Machine-learning estimates, not calculations

According to ML-predicted HSE06, a defect pair of a substitutional Mg impurity at the Si site and a vanadium interstitial in 4H-SiC has a pair binding energy for Mg$_{Si}^{-}$ + vanadium$_{i}^{2+}$ → (Mg$_{Si}$-vanadium$_{i}$)$^{+}$ (energy cost of separating the pair) of 3.02 eV.